ML-r2SCAN+rVV10 with HSE06 band edges gives H on Te's site in KLaTe2 in R-3m (remark: further charges may be stable) a transition level above valence band (+1/0) of 1.36 eV.

ML-r2SCAN meta-GGA gives orthorhombic Ga4Zn6Sr3N10 in Pnna, #52 an electronic permittivity of 6.35.